# Estimates from a network trained on simulations for materials that may not exist

We ran ML-r²SCAN on CoHf3S6 [R-3] and found that its energy of formation including the spin-orbit interaction is -1.57 eV per atom.
We ran ML-r2SCAN+rVV10 on the HfW2(111) [Fd-3m]/YbSi2(11-20) [P6/mmm] interface and found that its contact potential is 0.98 eV.
We ran ML-r²SCAN on HfMgAg [P4/nmm, tetragonal] and found that its C12 is 43 GPa.
When Ti10Mn2GaF3 [P-62m, hexagonal] is calculated with ML-r²SCAN, the spin polarisation P(EF) is -1 %.
We ran ML-r²SCAN on Ni2PtIn5 [I4/mmm, tetragonal] and found that its absorptive part of the interband relative permittivity at 1.25 eV is 12.9.
When C7H7CoNO6 [C2/c] is calculated with ML-r2SCAN+rVV10 shifted to the HSE06 gap, the direct absorption onset at α = 10 μm⁻¹ is 4.56 eV.
We ran ML-r²SCAN on BaCuAg3 [P31m, trigonal] and found that its absorptive part of the interband relative permittivity at 3 eV is 5.32.
When Ca2La3Ag9Au4 [Pnma, orthorhombic] is calculated with ML-r²SCAN, the longitudinal wave velocity is 3.33 km s⁻¹.
We ran ML-r²SCAN on Pt2Cu3Co3 [Pmmm, orthorhombic] and found that its absorptive part of the interband relative permittivity at 3 eV is 12.6.
We ran ML-r2SCAN+rVV10 on K2Te5 [Cmcm, orthorhombic] and found that its largest phonon DOS gap is 10 1/cm.
When Sr5ZnIn6S15 [Ama2, orthorhombic] is calculated with ML-r2SCAN+SOC, the spin-splitting parameter α of the valence band is 0.0798 eV Å.
We ran ML-r²SCAN on MgMnPdP [F-43m, cubic] and found that its solar absorptivity of the opaque material is 51.1 %.
We ran ML-r2SCAN+rVV10 on B15As3H22C11N3 [P-1, triclinic] and found that its VB1–VB2 splitting is 0.091 eV.
When TiZn5 [Immm, orthorhombic] is calculated with ML-r²SCAN, the intensity reflection coefficient at 450 nm is 47.9 %.
We ran ML-r²SCAN on CaInCuNi6Ir [Pmm2] and found that its absorptive part of the interband relative permittivity at 1 eV is 50.4.
We ran ML-r²SCAN on NaAlS2 [P63/mmc, hexagonal] and found that its hole effective mass mh* in the (001) plane is 0.97 m_e.
We ran ML-r²SCAN on Sc2MgPt2 [P4/mbm] and found that its absorptive part of the interband relative permittivity at 1 eV is 35.2.
When Ba2MgCu3P4 [P-4m2, tetragonal] is calculated with ML-r²SCAN, the ρ0λ product is 33.2 ×10⁻¹⁶ Ω m².
When Ca3Y2Mg3S12 [Pc, monoclinic] is calculated with ML-r2SCAN shifted to the HSE06 gap, the refractive-index anisotropy at 589 nm is 0.192.
When Sc2Co3Sn [Cmmm] is calculated with ML-r²SCAN, the saturation magnetisation μ_0M_s is 0.076 T.
When Sr4ScTaO8 [R3m, rhombohedral] is calculated with ML-r²SCAN, the estimated minimum direct energy gap is 3.87 eV.
We ran ML-r²SCAN on GdBi7Mo4S3O21 [Cmcm, orthorhombic] and found that its cv at 298 K is 0.298 J/(g K).
We ran ML-r²SCAN on Hf2O [P-3m1, trigonal] and found that its dip reflectance is 41.5 %.
We ran ML-r2SCAN shifted to the HSE06 gap on Ba2SrWO6 [C2/m, monoclinic] and found that its long-wavelength refractive index is 2.02.